In0.1875Al0.6875Ga0.125P/AlAs0.125P0.875 on GaP(001)
functional: ML-HSE06 + SOC
remark: this method failed a lab check
hole barrier from the first layer into the second: 0.2 eV

CaC7N10 (Pc)
functional: ML-DFT-r2SCAN
hole mass: 12 m_e

amorphous Si92Sr8 oxide
functional: an ML model of a learned potential
density: 2.4 g/cm³

FeNiP6 (Pna21)
functional: ML-DFT-HSE06
electronic permittivity: 17